Values estimated by a neural network for possibly hypothetical materials (not first-principles results):

Calculations on neutral V<sub>N</sub> in monoclinic HfCaN<sub>2</sub> in P2<sub>1</sub> (at the N-rich extreme) with ML-r²SCANh yield a formation energy of 4.06 eV.
With ML-r²SCAN, we obtain for neutral V<sub>Be</sub> in rhombohedral Be<sub>3</sub>TeF<sub>3</sub> in R-3 (at the Be-rich extreme) a formation energy of 1.20 eV.
Calculations on neutral V<sub>C</sub> in cubic Ta<sub>4</sub>SnC<sub>2</sub> in F-43m (at the C-rich extreme) with ML-r²SCAN yield a formation energy of 1.95 eV.
With ML-r²SCAN, we obtain for neutral V<sub>O</sub> in tetragonal Sr<sub>8</sub>Co<sub>8</sub>O<sub>23</sub> in I4/mmm (at the O-rich extreme) a formation energy of 0.05 eV.